The numbers that follow are not calculations or measurements: all are machine-learned estimates of what the specified method would give. Some random noise has been added.

The binding energy (positive if they attract) (between neutral defects) for the Ge_In-Sb_In complex in CuAu-I ordered InGaAs2 (P-4m2, chemically ordered alloy), according to ML-hybrid DFT (HSE06), is about 0.0 eV.
The ML-DFT (r2SCAN) prediction for the relaxed interfacial work of separation of the Cd(0001)/zinc blende-structured SiC(110) interface with an amount of fluorine equivalent to 0.15 ML (remark: not checked against measurements) is about 1.30 J m-2.
The short answer is that the ML-DFT (r2SCAN) best-site segregation energy for the sulfur-on-Si substitution at the buried interface of a-HfSiO4-covered Si(001) (remark: an idealized interface; a learned potential made the glass) is about -0.84 eV.
For reference, the ML-DFT (r2SCAN) relaxed work of adhesion for LaOBr(001) coated with Cd(0001), with 2.3 chlorine atoms per square nanometre at the boundary (remark: not checked against measurements) is 0.19 J m-2.
When a Cu–Li defect pair (Cu_Ge–Li_Ge) in tetragonal GeO2 is treated with ML-hybrid DFT (HSE06), the binding energy of the complex for neutral pair from neutral constituents (positive if bound) is 0.3 eV.
This section concerns palladium at an interstitial site bound to the Si2V cluster in diamond-cubic Ge (Fd-3m), whose trapping energy (energy released when the neutral cluster binds one more neutral interstitial) in ML-hybrid DFT (HSE06) is about 3.8 eV.
Our ML-r2SCAN+rVV10 estimate of the film-substrate work of separation (including relaxation, with the impurity remaining on the surface where it is more stable) for the interface between Ru(0001) and Sr-terminated SrSnO3(010) containing 6.1 fluorine atoms per square nanometre (remark: this method failed a lab check: a work of adhesion's change between two substrates) is about 0.9 J m-2.
Note that the ML-hybrid DFT (HSE06) association energy (energy released on pairing, with all species neutral) for manganese occupying one Mo site and a vacancy left by a missing Se atom side by side in monolayer MoSe2 is 2.01 eV.
For the dopant segregation energy of carbon occupying one Ge site where FeGe meets Ge(001) (remark: an idealized interface), ML-DFT (r2SCAN) yields about -1.00 eV.
Result for sulfur on the Si sublattice where La (fcc) meets Si(111) (remark: an idealized interface), ML-DFT (r2SCAN) level, segregation energy per dopant atom: about -1.94 eV.
Method: ML-DFT (r2SCAN); property: bulk-to-interface segregation energy; structure: a single carbon atom replacing Si placed at the RhGe-on-SiGe(110) interface (remark: an idealized interface); value: -0.5 eV.
